| crystal | theory | remark | work of separation per unit area [J m-2] |
|---|---|---|---|
| Fm-3m Al(110) on Pm-3m HoTl(111) | ML-r2SCAN+rVV10 | this method failed a lab check | 2.1 |
| orthorhombic AlInN2 (110) [wurtzite (10-10)] grown on orthorhombic YScO3 (001) | ML-r2SCAN+rVV10 | this method failed a lab check | 2.3 |
| orthorhombic LaLuO3 (111) grown on cubic ZrOS (110) | ML-r2SCAN+rVV10 | this method failed a lab check | 1.9 |
| cubic TmAu (100) grown on hexagonal VB2 (10-11) | ML-r2SCAN+rVV10 | this method failed a lab check | 3.3 |
| P4/mbm Hf3Si2(110) on P63/mcm Nb5N6(0001) | ML-r2SCAN+rVV10 | this method failed a lab check | 3.6 |
| tetragonal CuAl2 (211) grown on cubic TlCl (110), coincidence cell 2 | ML-r2SCAN+rVV10 | this method failed a lab check | 0.7 |
| cubic GaP (110) grown on cubic Bi12SiO20 (100) | ML-r2SCAN+rVV10 | this method failed a lab check | 0.8 |
| orthorhombic FeB (210) grown on cubic YPd3 (100), coincidence cell 4 | ML-r2SCAN+rVV10 | this method failed a lab check | 3.5 |
| hexagonal Ti3Se4 (10-10) grown on tetragonal SnO2 (110) | ML-r2SCAN+rVV10 | this method failed a lab check | 1.8 |
| hexagonal MoC (11-20) grown on orthorhombic PbZrO3 (011) | ML-r2SCAN+rVV10 | this method failed a lab check | 1.9 |
| orthorhombic ZrSi2 (010) grown on cubic Ca (111) | ML-r2SCAN+rVV10 | this method failed a lab check | 2.9 |
| cubic Pt (111) grown on tetragonal YSi2 (001) | ML-r2SCAN+rVV10 | this method failed a lab check | 4.8 |
| P3121 GeO2(10-10) on C2/c Ta2O5(110) | ML-r2SCAN+rVV10 | this method failed a lab check | 2.0 |
| cubic Ge (110) grown on monoclinic As2Te3 (201) | ML-r2SCAN+rVV10 | this method failed a lab check | 0.7 |
| P21/m Ta2Se3(10-1) on Pa-3 PdSb2(111) | ML-r2SCAN+rVV10 | this method failed a lab check | 0.8 |
| tetragonal MgSiAs2 (110) grown on cubic BaSnO3 (110) | ML-r2SCAN+rVV10 | this method failed a lab check | 1.8 |